A fitted model's guesses for real and hypothetical materials (not first-principles results):

When KCsCl₂ in R3̄m is calculated with ML-DFT-HSE06, the predicted energy gap is 6.3 eV. When PuPdOTe₂ in P4/nmm is calculated with ML-DFT-HSE06, the predicted energy gap is 0.0 eV. When C20H15ClN2O in P-1 is calculated with ML-DFT-HSE06, the predicted energy gap is 3.3 eV. When ScSiTe₃ in P3̄1m is calculated with ML-HSE06+D3, the predicted energy gap is 1.2 eV. We ran ML-DFT-HSE06 on Ta₂Ba₂O₇ in C2/c and found that its predicted energy gap is 5.8 eV. We ran ML-DFT-HSE06 on CaZnF5 in C2/c and found that its predicted energy gap is 0.9 eV. When CoCs₃Cl₇ in P2₁/c is calculated with ML-DFT-HSE06, the predicted energy gap is 1.1 eV. We ran ML-DFT-HSE06 on Ti2InN in R-3m and found that its predicted energy gap is 0.0 eV. When ReHgCl₆ in R3 is calculated with ML-DFT-HSE06, the predicted energy gap is 2.5 eV. When Au17LuSc6O36 in P1 is calculated with ML-DFT-HSE06, the predicted energy gap is 2.6 eV. When V₂CsNaO₆ in Imm2 is calculated with ML-DFT-HSE06, the predicted energy gap is 4.3 eV. When TiCoSe₄ in P2/m is calculated with ML-DFT-HSE06, the predicted energy gap is 0.0 eV.